These calculated values have been blurred a little, so none is exact

## TiC [Fm-3m], Zn migration by the vacancy mechanism, rock-salt, on Ti's site, paired with a vacancy of Ti
approximate r²SCAN results
remark: The search reached its limit of time before it had tried every likely hop, so a lower path is likelier than usual; The C atoms round a vacancy of Ti can bond to each other in many ways, of which a search meets only some
migration barrier (in all three dimensions): 5.92 eV

## rhombohedral LaAlO₃, diffusion of O-site F via O vacancies, singly positive
approximate r²SCAN results
remark: At the highest saddle the closed shell isn't the lowest electronic state
migration barrier (in all three dimensions): 3 eV